compound; symmetry; functional; phonon cut-off frequency ν_max [cm⁻¹]
cubic HfZrRh₂SeS; No. 217; ML-DFT-r2SCAN; 337
trigonal Ba₆Nb₃At₃H₉Cl₇; No. 164; ML-DFT-r2SCAN; 1690
K2Pb(SO4)2; R-3m; ML-DFT-r2SCAN; 1177
rhombohedral K₂Na₂AlInGa₂S₈; No. 160; ML-DFT-r2SCAN; 473
hexagonal InGaO₃; No. 194; ML-DFT-r2SCAN; 695
BaB2C2; I4/mcm; ML-DFT-r2SCAN; 1239
orthorhombic GeSe; No. 19; ML-DFT-r2SCAN; 243
tetragonal TlGaSe₂; No. 140; ML-r2SCAN+rVV10; 281
Ta2VB6W6; P4/mbm; ML-DFT-r2SCAN; 702
monoclinic Cu₂Ti₃Br₈; No. 12; ML-r2SCAN+U; 261
NiV2In20; Fd-3m; ML-DFT-r2SCAN; 221
orthorhombic Na₃B₂₀; No. 65; ML-DFT-r2SCAN; 1253
monoclinic YAgTeS; No. 4; ML-DFT-r2SCAN; 309
orthorhombic Cu₂PtCl₄; No. 55; ML-r2SCAN+U; 328
orthorhombic DyHoCr₂H₂O₁₀; No. 19; ML-DFT-r2SCAN; 3381
triclinic ZnVSeS₂; No. 1; ML-r2SCAN+rVV10; 409
tetragonal Cu₂CoGeSe₄; No. 82; ML-r2SCAN+rVV10; 265
Ca5V3S12F; P63/m; ML-DFT-r2SCAN; 530
orthorhombic La₃Gd₂Y₃O₁₂; No. 57; ML-DFT-r2SCAN; 636
monoclinic Ag₂Al₂Se₃S; No. 5; ML-r2SCAN+rVV10; 452
trigonal TiMgMoO₆; No. 163; ML-r2SCAN+U; 806
monoclinic ZnFeRhO₄; No. 5; ML-r2SCAN+U; 656
orthorhombic AsON; No. 24; ML-DFT-r2SCAN; 1129
tetragonal Sr₄MnTe₅; No. 82; ML-r2SCAN+rVV10; 176